Approximate values from a learned model (not calculations)

compound  space group  functional  ε2^inter(2 eV)
Y2CuAl  Amm2  ML-DFT (r2SCAN)  12